# Predictions of a model fitted to DFT (not simulated directly)

Calculations on P42/mnm MoO2(101) on Fm-3m LaSb(100) with ML-r2SCAN+rVV10 (remark: this method failed a lab check) yield a W<sub>sep</sub> of 1.3 J/m2.